Surrogate-model predictions for possibly hypothetical materials (not calculations)

a Ti(0001) coating on 4H-structured SiC(11−20) was studied in ML-r2SCAN+rVV10 with HSE06 band edges, where its barrier height ΦBn equals 1.26 eV.